# ML estimates (not first-principles results)

When ordered Cd0.25Mg0.75S (space group P-43m, #215) is calculated with ML-DFT (r2SCAN), the highest phonon frequency is 409 cm-1.
When As7 Be8 Mg4 Sb1 (space group Pnn2, #34) is calculated with ML-DFT (r2SCAN), the estimated least direct gap slope with log volume is 0.67 eV.